Sc7InP12N28 in #148, T = 300 K | ML-DFT-r2SCAN | kL (no isotope scattering) 6.6 W m-1 K-1
TiH2/InAlP2(001) | ML-DFT-r2SCAN | interface energy E_int 0.57 J m-2